{"formula": "Cmcm Hf3AlN(001) on P63/mmc InSe(0001), fit 2", "xc": "ML-r2SCAN+rVV10 with HSE06 band edges", "remark": "this method failed a lab check", "Schottky barrier Φn [eV]": 0.66}
{"formula": "Si₃Ge(110) (P4̄m2) [diamond structure (100)] contacted by In(001) (I4/mmm)", "xc": "ML-r2SCAN+rVV10 with HSE06 band edges", "remark": "this method failed a lab check", "Schottky barrier Φn [eV]": 0.43}
{"formula": "Y₆WO₁₂(101̄1) (R3̄) contacted by Cu(110) (Fm3̄m)", "xc": "ML-r2SCAN+rVV10 with HSE06 band edges", "remark": "this method failed a lab check", "Schottky barrier Φn [eV]": 0.63}
{"formula": "P63/mmc Ti2AlC(0001) on P3121 GaPO4(0001)", "xc": "ML-r2SCAN+rVV10 with HSE06 band edges", "remark": "this method failed a lab check", "Schottky barrier Φn [eV]": 1.22}
{"formula": "YScO₃(001) (Pnma) contacted by Zr₃Ge(110) (P4₂/n)", "xc": "ML-r2SCAN+rVV10 with HSE06 band edges", "remark": "this method failed a lab check", "Schottky barrier Φn [eV]": 2.17}
{"formula": "BaZrO₃(100) (Pm3̄m) contacted by NiMnSb(111) (F4̄3m)", "xc": "ML-r2SCAN+rVV10 with HSE06 band edges", "remark": "this method failed a lab check", "Schottky barrier Φn [eV]": 1.16}
{"formula": "P63/mmc WB2(0001) on Fm-3m MgS(100)", "xc": "ML-r2SCAN+rVV10 with HSE06 band edges", "remark": "this method failed a lab check", "Schottky barrier Φn [eV]": 0.38}
{"formula": "I4/mmm TiGa3(001) on Pnma MoO3(100)", "xc": "ML-r2SCAN+rVV10 with HSE06 band edges", "remark": "this method failed a lab check", "Schottky barrier Φn [eV]": 0.20}
{"formula": "CuGaSe₂(110) (I4̄2d) contacted by NbAs₂(201̄) (C2/m), coincidence cell 3", "xc": "ML-r2SCAN+rVV10 with HSE06 band edges", "remark": "this method failed a lab check", "Schottky barrier Φn [eV]": 0.56}
{"formula": "BaTiO₃(100) (P4mm) contacted by Pd₂Si(101̄0) (P6̄2m)", "xc": "ML-r2SCAN+rVV10 with HSE06 band edges", "remark": "this method failed a lab check", "Schottky barrier Φn [eV]": 0.15}
{"formula": "MoS₂(0001) (P6₃/mmc) contacted by LaNi₂(100) (Fd3̄m)", "xc": "ML-r2SCAN+rVV10 with HSE06 band edges", "remark": "this method failed a lab check", "Schottky barrier Φn [eV]": 0.52}
{"formula": "InGaN₂(100) (Pmc2₁) [wurtzite (11-20)] contacted by NbSb₂(201̄) (C2/m)", "xc": "ML-r2SCAN+rVV10 with HSE06 band edges", "remark": "this method failed a lab check", "Schottky barrier Φn [eV]": -0.03}
{"formula": "P-6m2 WC(11-20) on P21/m ZrS3(001)", "xc": "ML-r2SCAN+rVV10 with HSE06 band edges", "remark": "this method failed a lab check", "Schottky barrier Φn [eV]": 0.19}
{"formula": "RuGa₂(010) (Fddd) contacted by MoSi₂(110) (I4/mmm)", "xc": "ML-r2SCAN+rVV10 with HSE06 band edges", "remark": "this method failed a lab check", "Schottky barrier Φn [eV]": 0.71}
{"formula": "RbO(001) (Immm) contacted by Ir(111) (Fm3̄m)", "xc": "ML-r2SCAN+rVV10 with HSE06 band edges", "remark": "this method failed a lab check", "Schottky barrier Φn [eV]": 2.61}
{"formula": "InAs(110) (F4̄3m) contacted by Pt₃Ge₂(001) (Pnma), coincidence cell 3", "xc": "ML-r2SCAN+rVV10 with HSE06 band edges", "remark": "this method failed a lab check", "Schottky barrier Φn [eV]": -0.27}